A fitted model's guesses for materials that may not exist.

When Fm-3m Au(111) on I41/amd Sn(110) is calculated with ML-r²SCAN+rVV10 (remark: this method failed a lab check), the work per unit area to separate the interface into two free surfaces is 1.81 J/m2.

When cobalt(II) fluoride (100) deposited on zinc monoarsenide (010) is calculated with ML-r²SCAN+rVV10 (remark: this method failed a lab check), the work per unit area to separate the interface into two free surfaces is 0.81 J/m2.

We ran ML-r²SCAN+rVV10 on magnesium chloride (0001) deposited on tungsten mononitride (0001) (remark: this method failed a lab check) and found that its work per unit area to separate the interface into two free surfaces is 0.31 J/m2.

When hafnium (10-11) deposited on tetragonal barium titanate (110) is calculated with ML-r²SCAN+rVV10 (remark: this method failed a lab check), the work per unit area to separate the interface into two free surfaces is 2.64 J/m2.

When Ir4Si5 (001) deposited on lithium fluoride (100) is calculated with ML-r²SCAN+rVV10 (remark: this method failed a lab check), the work per unit area to separate the interface into two free surfaces is 0.47 J/m2.

When barium selenide (100) deposited on sodium chloride (100) is calculated with ML-r²SCAN+rVV10 (remark: this method failed a lab check), the work per unit area to separate the interface into two free surfaces is 0.40 J/m2.

We ran ML-r²SCAN+rVV10 on I4/mmm Ca4Sb2O(001) on P4/mcc TaTe4(100), fit 2 (remark: this method failed a lab check) and found that its work per unit area to separate the interface into two free surfaces is 0.48 J/m2.

When Pd2B (101) deposited on aluminum (110), coincidence cell 3 is calculated with ML-r²SCAN+rVV10 (remark: this method failed a lab check), the work per unit area to separate the interface into two free surfaces is 3.01 J/m2.

When strontium zinc oxide (100) deposited on tin niobate (100) is calculated with ML-r²SCAN+rVV10 (remark: this method failed a lab check), the work per unit area to separate the interface into two free surfaces is 1.24 J/m2.

When P-6m2 NbN(10-10) on I-42d CuGaSe2(101) is calculated with ML-r²SCAN+rVV10 (remark: this method failed a lab check), the work per unit area to separate the interface into two free surfaces is 0.59 J/m2.

We ran ML-r²SCAN+rVV10 on SrAu2O4 (110) deposited on rhombohedral zinc chloride (0001) (remark: this method failed a lab check) and found that its work per unit area to separate the interface into two free surfaces is 0.36 J/m2.

When Pm-3m SrMg(110) on Fm-3m Rh2P(110) is calculated with ML-r²SCAN+rVV10 (remark: this method failed a lab check), the work per unit area to separate the interface into two free surfaces is 2.58 J/m2.